# Predictions of a model fitted to DFT for materials that may not exist

Ru(101̄1)/monolayer BiOBr / ML-r2SCAN+rVV10 / work of separation without relaxation 0.65 J/m²
Ru(101̄0)/monolayer PbI₂ / ML-r2SCAN+rVV10 / work of separation without relaxation 1.03 J/m²
MoSi₂(110)/monolayer InSe / ML-r2SCAN+rVV10 / work of separation without relaxation 0.79 J/m²
VS₂/monolayer ZrS₃ / ML-r2SCAN+rVV10 / work of separation without relaxation 0.29 J/m²
monolayer PtS2 on Nb2CS2 / ML-r2SCAN+rVV10 / work of separation without relaxation 0.29 J/m²
NiSi₂(111)/monolayer WSSe (Se side down) / ML-r2SCAN+rVV10 / work of separation without relaxation 0.36 J/m²
Mo(110)/monolayer SnO / ML-r2SCAN+rVV10 / work of separation without relaxation 1.73 J/m²
monolayer SnO on Au(110) / ML-r2SCAN+rVV10 / work of separation without relaxation 1.25 J/m²
ZrSiTe/monolayer MoTe₂ / ML-r2SCAN+rVV10 / work of separation without relaxation 0.29 J/m²
monolayer PtTe2 on Au(111) / ML-r2SCAN+rVV10 / work of separation without relaxation 0.94 J/m²
monolayer HfSe2 on Ru(10-10) / ML-r2SCAN+rVV10 / work of separation without relaxation 1.51 J/m²
NbN(100)/monolayer α-In₂Se₃ (tetrahedral In down) / ML-r2SCAN+rVV10 / work of separation without relaxation 1.47 J/m²